Surrogate-model predictions

| Compound | System | Functional | Remark | Transition level above valence band (+1/0) [eV] |
|---|---|---|---|---|
| 4H-SiC | single Mn interstitial and Si at a site normally held by C on neighbouring sites | ML-HSE06 | shallow levels aren't counted | 2.47 |